Values estimated by a neural network for materials that may not exist (not simulated directly).

According to ML-HSE06, SrMgFe4O7 [Cc] has a high-frequency dielectric constant of 4.2.
At the ML-HSE06 level, orthorhombic Ba$_{3}$Ga$_{2}$N$_{4}$ [Pnna, no. 52] shows a high-frequency dielectric constant of 5.9.
According to ML-HSE06, monoclinic CuNbTeO$_{6}$ [C2/c, no. 15] has a high-frequency dielectric constant of 4.9.
At the ML-HSE06 level, triclinic Mn$_{4}$Ag$_{3}$O$_{2}$F$_{8}$ [P$\bar{1}$, no. 2] shows a high-frequency dielectric constant of 3.8.
At the ML-HSE06 level, BaCaGaIN2 [R3m] shows a high-frequency dielectric constant of 5.2.
At the ML-r2SCAN level, trigonal Ba$_{2}$CaTe$_{3}$ [P$\bar{3}$m1, no. 164] shows a clamped-ion permittivity ε$_{∞}$ computed with the r2SCAN functional of 5.5.
At the ML-r2SCAN level, hexagonal H$_{30}$Ir$_{3}$C$_{18}$N$_{3}$O$_{2}$ [P6$_{3}$mc, no. 186] shows a high-frequency dielectric constant of 3.0.
At the ML-r2SCAN level, monoclinic BaAlAgO$_{3}$ [P2$_{1}$/m, no. 11] shows a high-frequency dielectric constant of 4.1.
According to ML-HSE06, orthorhombic CaCdFeAlO$_{5}$ [P2$_{1}$2$_{1}$2$_{1}$, no. 19] has a high-frequency dielectric constant of 4.0.
At the ML-r2SCAN level, Ca5(SbO4)3F [P63/m] shows a high-frequency dielectric constant of 3.1.
According to ML-HSE06, orthorhombic hafnium nitride chloride [Fddd, no. 70] has a high-frequency dielectric constant of 4.7.
At the ML-r2SCAN and r2SCAN+rVV10 level, trigonal Ni$_{2}$Zr$_{3}$S$_{6}$ [P31m, no. 157] shows a high-frequency dielectric constant of 15.